Formula	Symmetry	Method	Result
Y2Sc3GaCo2Si9	P21/m, #11	ML-r²SCAN	direction-averaged coefficient of linear thermal expansion (CLTE) at 300 K 10 ppm/°C
LaGa10PdRh6	P63mc	ML-r²SCAN	direction-averaged coefficient of linear thermal expansion (CLTE) at 300 K 11 ppm/°C
Pb4BiSr3	P-43m, #215	ML-r2SCAN+rVV10	direction-averaged coefficient of linear thermal expansion (CLTE) at 300 K 19 ppm/°C
CeLaPaO6	Imm2	ML-r2SCAN, quasi-harmonic to first order	r2SCAN-calculated average linear thermal expansivity at T = 300 K 10 ppm/°C